Formula  Space group  Case  Method  Remark  Result
monolayer SnS₂ on an Ag(100) electrode  -  -  ML-r²SCAN+rVV10  -  unrelaxed work of separation W_sep 0.94 J/m²
Y3Rh4Zn  R-3m  -  ML-PBEsol with spin–orbit coupling  -  electrical resistivity at 300 K 12.0 uOhm cm
amorphous La58Al37Si5 oxide  -  -  an ML model of a learned potential  -  density ρ 5.02 g/cm³
As2S3  C2/m  (100) surface, from the bulk band edges  ML-r²SCAN+rVV10  -  valence band maximum below the vacuum level 5.53 eV
Co₄Ti₂K₃CsC₆O₂₄  I2₁2₁2₁  -  ML-HSE06  -  predicted band-gap energy 3.28 eV
ZrBiSbO₆  P3̄1c  (0001) surface, from the bulk band edges  ML-HSE06  -  valence band maximum below the vacuum level 5.92 eV
amorphous BLaO3 on monolayer MoSe2  -  -  ML-r²SCAN with hybrid band edges  a learned potential made the glass; this method failed a lab check  band offset CBM(insulator) − CBM(semiconductor) 3.23 eV
NaTaO₃(120) with an Ag(001) overlayer  -  -  ML-r²SCAN+rVV10  this method failed a lab check  interfacial work of separation 0.49 J/m²
Bi₅In₅Am₂  C2/m  -  ML-r²SCAN+rVV10  -  predicted band-gap energy 0.00 eV
Ti7CuN8  P3m1  -  ML-PBEsol  -  predicted band-gap energy 0.00 eV
calcium metavanadate  C2/m  substitutional molybdenum on the vanadium site  ML-r²SCAN with HSE06 band edges  further charges may be stable  (−1/0) level relative to the valence band maximum 4.30 eV
NbCs₂At₂Cl₄  I4/mmm  -  ML-HSE06  -  predicted band-gap energy 1.20 eV
CeCr₂YO₆  P2₁  (100) surface  ML-r2SCAN  -  valence band maximum below the vacuum level 3.31 eV
KGeBrF₂  P2₁/m  -  ML-r²SCAN+rVV10  -  effective hole mass 1.59 m₀
Ru host with Ni solute at T = 450 K  -  -  ML-r2SCAN  -  grain-boundary segregation free energy ΔG_seg -0.37 eV
crystalline IrMo on top of a-ZrO₂, with 2 O/nm² at the interface  -  -  ML-r2SCAN  a learned potential made the glass; this method failed a lab check  effective work function 4.50 eV